Compound	Symmetry	Theory	Predicted electronic band gap [eV]
monoclinic CrTeSe	P21/m	ML-HSE06	0.00